* Mn2ZrO4 (space group P4122), at 300 K: ML-DFT-r2SCAN 90% quantile of the κ$_{L}$-weighted phonon frequency distribution 113 cm-1
* Nd(NO3)3 (space group P21/c): ML-r2SCAN+rVV10 shifted to the HSE06 gap Abbe's number 40